Compound & Symmetry & Functional & Electron band mass [m_0] \\
\hline
C$_{4}$H$_{8}$CaO$_{10}$P$_{2}$ & Ima2 & ML-r2SCAN+rVV10 & 7.4 \\
lanthanum sesquitelluride & P2/c & ML-r2SCAN+rVV10 & 0.58 \\
InCrO4 & Cmmm & ML-r2SCAN+U & 1.62 \\
Ag5(PSe4)F2 & Amm2 & ML-r²SCAN & 0.232 \\
low-temperature Ru$_{2}$Ge$_{3}$ & - & ML-r²SCAN & 1.47 \\
YVO4 & Pm & ML-r²SCAN & 3.0 \\
Nb2WO8 & P1 & ML-r2SCAN+rVV10 & 1.02 \\
ordered Ba$_{1.2}$Ca$_{1.8}$BiCl$_{3}$O$_{3}$ & Pnma & ML-r²SCAN & 3.3 \\
Ba$_{2}$TaN$_{3}$ & C2/c & ML-r²SCAN & 1.01 \\
RbGaUBr6 & P-31c & ML-r2SCAN+U+rVV10 & 32 \\
RbZnMoF$_{6}$ & Imma & ML-r2SCAN+U & 0.62 \\
CrTiMoO$_{6}$ & P2$_{1}$/c & ML-r2SCAN+U, without spin-orbit coupling, over all directions & 2.16 \\
Sr$_{2}$GaAlSe$_{5}$ & Cmc2$_{1}$ & ML-r2SCAN+rVV10 & 0.34 \\
C4H10MgBr4F6N2 & C2/c & ML-r2SCAN+rVV10 & 2.76 \\
Ca$_{2}$Sn$_{3}$Pb$_{3}$Br$_{16}$ & I4$_{1}$md & ML-r2SCAN+rVV10 & 0.78 \\
Ca$_{3}$Mg$_{2}$TaMo$_{7}$O$_{18}$ & P2$_{1}$ & ML-r2SCAN+U & 7.4 \\
RbIF2 & P63/mmc & ML-r²SCAN & 0.80 \\
Ag16Ge7HfO24 & P1 & ML-r2SCAN, without spin-orbit coupling, over all directions & 0.44 \\
Fe3As6O20 & C2221 & ML-r2SCAN+U & 17.6 \\
BaCd$_{2}$Y$_{6}$O$_{12}$ & P-6 & ML-r²SCAN & 0.58 \\
C9H6P12S4Zn4 & R3m & ML-r2SCAN+rVV10 & 1.38 \\
Al$_{2}$Pb$_{2}$S$_{5}$ & P-1 & ML-r2SCAN+rVV10, without spin-orbit coupling, over all directions & 0.63 \\
La$_{3}$Tc$_{2}$BO$_{10}$ & P2$_{1}$/c & ML-HSE06 with spin-orbit coupling where it matters, over all directions & 4.5 \\
CaAlSnAsO$_{9}$ & P2$_{1}$2$_{1}$2 & ML-r2SCAN+rVV10 & 0.54 \\
C$_{18}$H$_{14}$TcCl$_{2}$PO & P-1 & ML-r2SCAN+rVV10 & 12.0 \\
SrPtF$_{6}$ & P-31c & ML-r²SCAN & 7.5 \\
ordered GaTe$_{0.25}$Se$_{0.75}$ & P3m1 & ML-r²SCAN & 0.261 \\
SrAl$_{2}$H$_{8}$ & C2/m & ML-r²SCAN & 0.64 \\
Tl$_{2}$CrTi$_{3}$O$_{12}$ & P2$_{1}$/c & ML-r²SCAN & 2.41 \\
C$_{12}$H$_{14}$N$_{4}$O$_{8}$P$_{2}$ & P-1 & ML-r2SCAN+rVV10 & 6.3 \\
Sr$_{2}$ThTcO$_{6}$ & Fm-3m & ML-r²SCAN & 1.03 \\
AgLuTeS & P3m1 & ML-r2SCAN+rVV10 & 0.73 \\